Approximate values from a learned model for known or invented materials (not first-principles results):

mercury zinc oxide (HgZn₇O₈) in #156, (10-12) facet
functional: ML-r²SCAN
γ_surf: 0.97 J/m²

Sn₄H₆HgN₈(100) slab in #88
functional: ML-r²SCAN+rVV10
γ_surf: 0.64 J/m²

GeNbTe₆(20-1) slab in #12
functional: ML-r²SCAN+D4
γ_surf: 0.17 J/m²

actinium indium gallium nitride (AcIn₇Ga₁₆N₂₄) in #6, (13-1) facet
functional: ML-r²SCAN
γ_surf: 1.52 J/m²

TiTaPdPt in P4mm, (100) surface
functional: ML-r²SCAN
γ_surf: 2.47 J/m²

Zn2Fe3VO8 in C2/m, (001) surface
functional: ML-r²SCAN
γ_surf: 1.29 J/m²

AuScGa₄ intermetallic in #191, (20-21) facet
functional: ML-r²SCAN
γ_surf: 0.81 J/m²

TaFeNi intermetallic in #20, (201) facet
functional: ML-r²SCAN
γ_surf: 2.75 J/m²